Properties predicted by machine learning for real and hypothetical materials.

compound  functional  remark  WF_eff [eV]
crystalline Mo3TaN4 on top of amorphous SiO2  ML-DFT (r2SCAN)  a learned potential made the glass; this method failed a lab check  3.72